Learned estimates of DFT results for known or invented materials (not calculations):

With ML-r2SCAN+rVV10, we obtain for amorphous In76La24 oxide (remark: a learned potential made the glass) a Young modulus of 96 GPa.

With ML-r2SCAN+rVV10, we obtain for a strontium(111) coating on hafnium disilicide (101) (remark: this method failed a lab check) a work of separation W_sep of 1.9 J/m².